compound	space group	case	method	remark	result
LaSb (100)/GaP (110), lattice match 2	-	-	ML-r2SCAN+rVV10	this method failed a lab check	interface separation energy 0.62 J/m²
film of NbB₂ on 3C-SiC (001)	-	-	ML-r2SCAN with HSE06 band edges	this method failed a lab check	electron Schottky barrier 0.50 eV
In3GaO6	Ia-3	interstitial H	an ML model of the study of a defect (r2SCAN, against HSE06's band edges)	further charges may be stable	mid-gap defect formation energy in the most favourable chemical-potential limit -0.36 eV
amorphous Si81Ge19 oxide	-	-	ML-DFT-r2SCAN	a learned potential made the glass	static k value 4.09
actinium bromide(041) slab	Cmcm	-	ML-r2SCAN+rVV10	-	surface energy σ 0.24 J/m²
Ho₃N₂Se	P3̄m1	-	ML-DFT-r2SCAN	4f levels left out	predicted band gap 0.00 eV
Hf2TlN	Cmcm	(010) surface	ML-RPBE	-	O adsorption energy (RPBE) -0.71 eV
NdN (100) contacted by Na (111)	-	-	ML-r2SCAN+rVV10 with HSE06 band edges	this method failed a lab check; 4f levels left out	electron Schottky barrier -0.50 eV
La2Pt2Ag3	C2/m	-	ML-DFT-r2SCAN	-	predicted band gap 0.00 eV
TiBa₄Ge₄O₁₂(011) slab	C2/c	from the bulk band edges	ML-DFT-HSE06	-	IP 4.83 eV
amorphous Al50Te45Ta5 oxide	-	-	ML-r2SCAN with HSE06's shift	a learned potential made the glass; this method failed a lab check	predicted E_Tauc 3.99 eV
Al₀.₈₁₂₅Ga₀.₁₈₇₅As₀.₁₂₅Sb₀.₈₇₅/Hg₀.₆₂₅Cd₀.₁₈₇₅Mg₀.₁₈₇₅S₀.₈₇₅Se₀.₁₂₅ heterojunction on AlAs₀.₈₁₂₅Sb₀.₁₈₇₅(001)	-	-	ML-HSE06+SOC	this method failed a lab check	band offset CBM(Hg₀.₆₂₅Cd₀.₁₈₇₅Mg₀.₁₈₇₅S₀.₈₇₅Se₀.₁₂₅) − CBM(Al₀.₈₁₂₅Ga₀.₁₈₇₅As₀.₁₂₅Sb₀.₈₇₅) -1.14 eV